Calculated results with some random noise added

[approximate HSE06] ZrO2, F atom at an interstitial site with charge -1, tetragonal (remark: With this defect the whole of the smaller supercell can distort from the tetragonal structure, and fall in r2SCAN by 0.4 eV): energy barrier for diffusion (excluding formation) (in all three dimensions) = 1.41 eV